At the ML-DD-RSH-CAM level, a tellurium substitutional on chlorine (Te(Cl)) in cubic Na6CdCl8 (Fm-3m) (remark: further charges may be stable) shows a (0/1-) thermodynamic transition level above the valence band edge of 4.59 eV.
According to ML-r2SCAN+rVV10 with HSE06 band edges, a magnesium substitutional on indium (Mg(In)) in tetragonal ordered In0.5Al0.5Sb (P-4m2) (remark: further charges may be stable) has a (0/1-) thermodynamic transition level above the valence band edge of 0.02 eV.